Surrogate-model predictions

Ce(001) on Ta-ended Ta2B(001) (CuAl2 structure)
functional: ML-r2SCAN+rVV10
remark: this method has passed no lab check, and failed one on pairs that react
W_sep: 3.02 J m-2

hexagonal ZrB2(10-11)/hexagonal WSe2(0001)
functional: ML-r2SCAN+rVV10
remark: this method failed a lab check: work of separation
W_sep: 0.81 J m-2